# Surrogate-model predictions for possibly hypothetical materials (not simulated directly)

[ML-r²SCAN] Ti2NbO3 (space group P-62m, hexagonal), (10-11) facet: work function = 3.51 eV
[ML-r²SCAN] Rh5HgSn6 (space group P4/mmm, tetragonal), (103) facet: work function = 4.47 eV